CaCl$_{2}$(010) (Pnnm) on Na$_{3}$OCl(100) (Pm$\bar{3}$m)
functional: ML-r2SCAN+rVV10 with HSE06 band edges
barrier height for holes going from CaCl$_{2}$ to Na$_{3}$OCl: -1.63 eV

YNb$_{2}$C$_{3}$ (Immm), (010) surface
functional: ML-r2SCAN
specific surface energy: 1.40 J m⁻²

BeBiSb (Pmmm)
functional: ML-r2SCAN+rVV10
enthalpy of formation: 0.13 eV atom⁻¹

Eu$_{4}$LaTa$_{3}$O$_{12}$ (Im$\bar{3}$m)
functional: ML-HSE06
estimated energy band gap: 0.29 eV

Fm-3m SrF2(110) on Pmc21 InGaN2(100) [wurtzite (11-20)]
functional: ML-r2SCAN+rVV10 with HSE06 band edges
barrier height for holes going from SrF$_{2}$ to InGaN$_{2}$: -4.62 eV

RbO2 (Immm)
functional: ML-r2SCAN
average electron effective mass: 3.6 m_e

SnCrReO$_{6}$ (P312)
functional: ML-r2SCAN+U
estimated energy band gap: 0.38 eV

Li7TaO6 (R3), interstitial H, in the growth that favours it most
functional: ML-r2SCAN with HSE06 band edges
remark: further charges may be stable
formation energy for E$_{F}$ in the middle of the band gap: 1.18 eV